Estimates for ideal, clean interfaces

Q: What does ML-r2SCAN+rVV10 give for a film of rutile IrO2(110) on tetragonal CoSn2(110)?
A: The ideal work of separation is 2.3 J/m2.

Task: estimate the ML-r2SCAN+rVV10 result for a film of rhombohedral PrAlO3(10-14) on rhombohedral LaAlO3(11-20).
Answer: ideal work of separation 3.3 J/m2

Q: What does ML-r2SCAN+rVV10 give for a film of orthorhombic ScSi(111) on tetragonal CuAlSe2(101) (remark: this method failed a lab check: work of separation)?
A: The ideal work of separation is 1.1 J/m2.

Task: estimate the ML-r2SCAN+rVV10 result for Pm-3m MgPd(100) on F-43m TmNiSb(100) (remark: this method failed a lab check: work of separation).
Answer: ideal work of separation 2.6 J/m2

Q: What does ML-r2SCAN+rVV10 give for AgMg(110) deposited on Hf-terminated SrHfO3(010) (remark: this method failed a lab check: a work of adhesion's change between two substrates)?
A: The ideal work of separation is 1.1 J/m2.

Q: What does ML-r2SCAN+rVV10 give for a film of α-Pt2Si(100) on cubic ZnAl2O4(100) (remark: this method failed a lab check: work of separation)?
A: The ideal work of separation is 1.6 J/m2.

Q: What does ML-r2SCAN+rVV10 give for a film of cubic GaP(100) on scheelite-type SrZnF4(001)?
A: The ideal work of separation is 1.1 J/m2.

Task: estimate the ML-r2SCAN+rVV10 result for a film of fcc Cu(100) on cubic CsCl(100) (remark: this method failed a lab check: work of separation).
Answer: ideal work of separation 0.5 J/m2